Surrogate-model predictions

At the ML-predicted r2SCAN+rVV10 level, P63/mmc Ti3SiC2(0001) on Pnma ZrGe(001) shows a work of separation (WoS) of 3.51 J/m2.
According to ML-predicted r2SCAN+rVV10, P63/mmc Ta2GaC(0001) on P6/mmm ZrB2(10-11) has a work of separation (WoS) of 4.51 J/m2.
At the ML-predicted r2SCAN+rVV10 level, TiSi<sub>2</sub>(001) [Fddd] on a cubic Na<sub>2</sub>S(111) substrate (remark: this method failed a lab check: work of separation) shows a work of separation (WoS) of 0.85 J/m2.
According to ML-predicted r2SCAN+rVV10, cubic Co<sub>2</sub>MnSi(211) on a SnSe(100) [Pnma] substrate (remark: this method failed a lab check: work of separation) has a work of separation (WoS) of 1.57 J/m2.
At the ML-predicted r2SCAN+rVV10 level, cubic CoSi(100) on a L12 ScRh<sub>3</sub>(100) substrate shows a work of separation (WoS) of 4.34 J/m2.
At the ML-predicted r2SCAN+rVV10 level, cubic RbF(100) on a cubic AgCl(100) substrate shows a work of separation (WoS) of 0.44 J/m2.
According to ML-predicted r2SCAN+rVV10, hexagonal ZrB<sub>2</sub>(10-11) on a hexagonal Nb<sub>5</sub>N<sub>6</sub>(0001) substrate has a work of separation (WoS) of 2.73 J/m2.
At the ML-predicted r2SCAN+rVV10 level, Fm-3m LaBi(100) on P-3m1 NiTe2(0001) shows a work of separation (WoS) of 0.85 J/m2.